Rough figures, taken from calculations and perturbed at random

When the Ba_Hf-Sr_Hf complex in monoclinic HfO2 [P21/c] is calculated with approximate HSE06 (remark: the host may rearrange around Ba_Hf–Sr_Hf(0); the host may rearrange around Ba_Hf(0); the host may rearrange around Sr_Hf(0)), the binding energy (attraction positive) for Ba_Hf(0) + Sr_Hf(0) → Ba_Hf–Sr_Hf(0) is 1.97 eV.
When the N_Si-Pt_Si pair in diamond cubic Si [Fd-3m] is calculated with approximate HSE06, the binding energy for N_Si(+1) + Pt_Si(0) → N_Si–Pt_Si(+1) is 0.7 eV.
We ran approximate HSE06 on the C monovacancy paired with the P-on-C substitution at nearest-neighbour distance in 4H-SiC and found that its binding energy (attraction positive) for P_C(+1) + v_C(-2) → P_C–v_C(-1) is 2.17 eV.
When the C_As-Mg_Ga pair in zinc-blende GaAs is calculated with approximate HSE06, the neutral-state association energy is -0.34 eV.
When the nearest-neighbour pair of Li substituting for Ga and substitutional Ti on the Ga site in beta-Ga2O3 [C2/m] is calculated with approximate HSE06, the binding energy of the +2 complex is -0.27 eV.